Surrogate-model predictions

ML-HSE06 predicts that Br incorporated on the C sublattice next to the F interstitial in 4H-SiC (P63mc) (remark: shallow levels aren't counted) has an acceptor ionization energy (−/0) of 3.1 eV.

ML-predicted HSE06 gives P incorporated on the O sublattice next to the Na interstitial in m-HfO2 (remark: shallow levels aren't counted) a (6+/8+) CTL above the VBM of 0.99 eV.